# ML estimates for materials that may not exist

ML-r2SCAN meta-GGA gives Zr2Ga/Si (111) an interface energy of -0.19 J/m².
ML-r2SCAN meta-GGA gives triclinic K3PtO2 (P1) a bulk modulus of 29.0 GPa.
ML-r²SCAN+rVV10 predicts that the SnCl2(H2O)2 bilayer (remark: this method failed a lab check) has a work of separation of 0.449 J/m².
ML-HSE06 hybrid DFT gives Ru2Te2SeS (P21) an estimated band gap of 1.09 eV.
ML-r²SCAN+rVV10 with HSE06 band edges gives the delafossite PtCoO2 (11-20)/cubic Ag2O (100) contact (remark: this method failed a lab check) an electron barrier of 0.20 eV.
ML-r2SCAN meta-GGA predicts that hexagonal ScNi3Zn2 (P6/mmm) has a plasma frequency of 4.78 eV.
ML-r²SCAN+U predicts that monoclinic Sc2Mn13Os4Ge2O28 (C2/m) has a formation energy of -1.97 eV per atom.
ML-r²SCAN+rVV10 predicts that rhombohedral Sb2TeSe2 (0001) on a tetragonal SnF4 (001) substrate (remark: this method failed a lab check) has a work of separation of 0.24 J/m².
ML-r²SCAN, quasi-harmonic to first order predicts that cubic MnFeCoSi (Fm-3m) has a mean linear thermal expansion at 300 K by r2SCAN of 9.1 10⁻⁶/K.
ML-r2SCAN meta-GGA predicts that a neutral Pt vacancy in ScSn6Te13Pt2 (I4mm) (Pt-rich) has a formation energy of 1.56 eV.
ML-r2SCAN meta-GGA gives amorphous indium silicon tin tungsten oxide (In0.46Si0.29Sn0.18W0.07O1.84) (remark: a learned potential made the glass) a static dielectric constant of 11.6.
ML-r2SCAN meta-GGA gives the (110) surface of Zr7TiZn8Cu7 (P4mm) a work function of 4.06 eV.
an ML model of a learned potential predicts that amorphous (Ge0.61Ti0.34Zr0.05)O2 has a density of 3.63 g/cm³.
ML-r²SCAN with HSE06 band edges gives Mo3Ga/O-terminated diamond (001) (remark: this method failed a lab check) an electron barrier of 3.14 eV.
ML-r2SCAN meta-GGA gives orthorhombic NaLi3NbSb3O12 (Pccn) a shear modulus of 96 GPa.
ML-r2SCAN meta-GGA predicts that TiSi/ZnO (000-1) has an interface energy of -1.69 J/m².
ML-r²SCAN+rVV10 predicts that monoclinic C14H16N2O6Hg (P21/c) has a hole mass of 6.5 m_e.
an ML model of the study of a defect (r²SCAN+rVV10, against HSE06's band edges, with one trapped carrier's self-interaction removed) gives Mn on Mg's site in Mg3Zn5Ge2Se12 (P1) (remark: further charges may be stable) a defect's formation energy in mid-gap, under the growth that favours it of -0.12 eV.
ML-r²SCAN+rVV10 gives amorphous Al38.8Hf5.3O30.2N25.7 (remark: a learned potential made the glass) a formation energy of -2.36 eV/atom.
ML-r²SCAN+rVV10 predicts that cubic LaNi2 (100) on a rhombohedral LaAlO3 (10-14) substrate (remark: this method failed a lab check) has a work of separation of 1.67 J/m².
ML-r2SCAN meta-GGA predicts that TaNi2Ga/InAs (110) has an interface energy of 0.84 J/m².
ML-r2SCAN meta-GGA gives the (001) face of tetragonal TaNi3 (P4/mmm) an adsorption energy of H by r2SCAN of -0.75 eV.
ML-r²SCAN+rVV10 predicts that orthorhombic MnThTe3 (Cmcm) (temperature: 300 K) has an isotopically pure lattice thermal conductivity of 1.02 W/(m K).
ML-r²SCAN+rVV10 predicts that amorphous Te-Sn-Ge (13 at.% Sn and 9 at.% Ge, balance Te) (remark: a learned potential made the glass) has a Young's modulus of 21.7 GPa.